| Compound | Space group | System | Functional | Remark | Result |
|---|---|---|---|---|---|
| non-crystalline HfO2-SiO2-MgO (molar ratio 57:23:20) | - | - | ML-r2SCAN with HSE06's shift | a learned potential made the glass; this method failed a lab check | predicted optical band gap E_g from the Tauc plot 5.8 eV |
| trigonal Mo4PdAu3C2 | #164 | - | ML-DFT-r2SCAN | - | bare plasma frequency ω_pl 4.6 eV |
| Rh | Fm-3m | dilute Ga solute | ML-DFT-r2SCAN | - | heat of solution with respect to the pure elemental solute -1.2 eV |
| non-crystalline Si0.97Sc0.03O1.76N0.15 | - | - | ML-DFT-HSE06 | a learned potential made the glass | predicted E_g (with band tails) 5.2 eV |
| LiPaO3 | R-3 | interstitial O | ML-r2SCAN with HSE06 band edges | further charges may be stable | (1+/0) thermodynamic transition level above the valence band edge 1.0 eV |
| In0.125Al0.125Ga0.75N/Ga0.125Al0.875N heterojunction, pseudomorphic on Al0.4375Ga0.5625N(0001) | - | - | ML-HSE06 + spin-orbit coupling | this method failed a lab check | ΔE_v (In0.125Al0.125Ga0.75N relative to Al0.875Ga0.125N) 0.7 eV |
| tetragonal Ca4GeP4 | #137 | Gd_Ca center | ML-r2SCAN with HSE06 band edges | further charges may be stable; 4f levels left out | (0/1-) thermodynamic transition level above the valence band edge 1.0 eV |
| IrN2O7 | Cm | - | ML-r2SCAN+rVV10 | - | E_form -0.4 eV per atom |
| monoclinic Sr4Cu2O7 | #14 | Ba_Sr center | ML-DFT-HSE06 | further charges may be stable | (1+/0) thermodynamic transition level above the valence band edge 0.3 eV |
| tetragonal BiVO4 | #88 | Cl_O center | ML-r2SCAN with HSE06 band edges | further charges may be stable | (1+/0) thermodynamic transition level above the valence band edge 2.1 eV |
| interface between Sc3RuC4 and ZnTe(110) | - | - | ML-DFT-r2SCAN | - | interfacial energy -0.1 J/m^2 |
| hexagonal ScPdZn | #189 | - | ML-DFT-r2SCAN | - | bare plasma frequency ω_pl 3.7 eV |
| non-crystalline Zr0.47Mg0.3Hf0.23O1.39N0.21 | - | - | ML-r2SCAN+rVV10 | a learned potential made the glass | gravimetric density 6.0 g/cm3 |
| rhombohedral Mn2Al3Sb(PO4)6 | #146 | - | ML-r2SCAN+U | - | effective hole mass 17 mₑ |
| tetragonal Ni7FeO8 | #139 | migration of the Ni vacancy, ion charge: 3, path: the easiest | ML-HSE06 on a learned potential's paths | - | migration energy ΔE_m 1.6 eV |
| hexagonal LaNb6TlRh15 | #189 | neutral V_La center, La-rich | ML-DFT-r2SCAN | - | ΔE_f 4.3 eV |